Estimated by a model fitted to DFT

baddeleyite (ZrO2), Lu on Zr's site next to a vacancy of O; estimated HSE06; stabilization energy of the pair in Lu_Zr(-1) + v_O(+2) → Lu_Zr–v_O(+1) 0.65 eV
4H-SiC, Cl_C-O_C complex; estimated HSE06; defect-pair binding energy for Cl_C(0) + O_C(0) → Cl_C–O_C(0) 1.25 eV
monoclinic HfO2 (P21/c), first-neighbour pair formed by the P-on-O substitution and Re occupying one Hf site; ML-HSE06; binding energy of the pair in charge state 0 1.25 eV